{"compound": "Sn₂RbP₃S₁₂", "space_group": "P3₂21", "system": "vacancy on the rubidium sublattice (V_Rb)", "method": "ML-r²SCAN with HSE06 band edges", "remark": "further charges may be stable", "transition level above valence band (0/-1) [eV]": 0.7}
{"compound": "fcc Au", "system": "dilute solid solution of barium", "method": "ML-r2SCAN meta-GGA", "heat of solution from its element [eV]": -0.3}
{"compound": "Co₅FeSc₂B₂", "space_group": "P4/mbm", "system": "(100) face", "method": "ML-r2SCAN meta-GGA", "work function [eV]": 3.9}
{"compound": "InₓGa₁₋ₓAs (x = 0.5625)/In₀.₁₈₇₅Al₀.₈₁₂₅As₀.₈₁₂₅Sb₀.₁₈₇₅ heterojunction, (110) orientation, at the in-plane lattice constant of InP", "method": "ML-HSE06 + spin-orbit coupling", "remark": "this method failed a lab check", "hole barrier from the first layer into the second [eV]": 0.2}
{"compound": "melt-quenched amorphous ZnO-La₂O₃-GeO₂ (molar ratio 83.8:11.7:4.5)", "method": "ML-r²SCAN with HSE06's shift", "remark": "a learned potential made the glass; this method failed a lab check", "predicted Tauc gap [eV]": 3.0}
{"compound": "amorphous Ga38Sn29Si22Fe11 oxide", "method": "ML-r²SCAN+rVV10", "remark": "a learned potential made the glass", "formation energy [eV/atom]": -2.1}
{"compound": "LaLuSi2Se6", "space_group": "R3", "system": "(01-15) surface, from the bulk band edges", "method": "ML-r²SCAN+rVV10", "ionization energy [eV]": 6.0}
{"compound": "CuTe/GaN (0001) contact", "method": "ML-r2SCAN meta-GGA", "interface energy [J/m²]": 1.5}
{"compound": "NbIr₃ (100) grown on BiF₃ (010)", "method": "ML-r²SCAN+rVV10", "remark": "this method failed a lab check", "work of separation [J/m²]": 1.8}
{"compound": "melt-quenched amorphous ZrO₂-Al₂O₃-Y₂O₃-La₂O₃ (molar ratio 57.1:23.6:12.9:6.4)", "method": "ML-r²SCAN+rVV10", "remark": "a learned potential made the glass", "density [g/cm³]": 4.9}
{"compound": "TiCd₂SnO₆", "space_group": "R3", "system": "(0001) face", "method": "ML-r2SCAN meta-GGA", "surface energy [J/m2]": 0.9}
{"compound": "melt-quenched amorphous Al₂O₃-HfO₂-Y₂O₃-Ta₂O₅ (molar ratio 26.8:42.5:18.9:11.8)", "method": "ML-r2SCAN meta-GGA", "remark": "a learned potential made the glass", "static dielectric constant": 16}
{"compound": "YScS3", "space_group": "Fddd", "system": "(001) surface", "method": "ML-r2SCAN meta-GGA", "surface energy [J/m2]": 0.6}
{"compound": "Y₂MgSiAs₄", "space_group": "Pmn2₁", "method": "ML-r2SCAN meta-GGA", "shear modulus [GPa]": 32}
{"compound": "Ho2CCl2", "space_group": "R-3m", "system": "(0001) surface", "method": "ML-r²SCAN+D4", "remark": "4f levels left out", "ionization energy [eV]": 5.9}
{"compound": "MoNi4 on AlP(001)", "method": "ML-r²SCAN with HSE06 band edges", "remark": "this method failed a lab check", "electron barrier [eV]": 0.8}